Neural-network predictions (not simulated directly):

ML-hybrid DFT (HSE06) gives a substitutional Ni impurity at the Cd site in AsCdK₄Sb [R3m] (remark: further charges may be stable) a (+1/0) thermodynamic transition level above the valence band edge of 0.13 eV.

ML-DFT (r2SCAN) predicts that the (111) facet of thallium tin chloride Tl₂SnCl₆ [Fm3̄m] has a surface energy γ of 0.08 J/m^2.